Estimates from a network trained on simulations for real and hypothetical materials (not simulated directly):

With ML-r2SCAN meta-GGA, we obtain for a-(TiO2)0.56(SiO2)0.44 (remark: a learned potential made the glass) an estimated gap with tail states of 3.08 eV.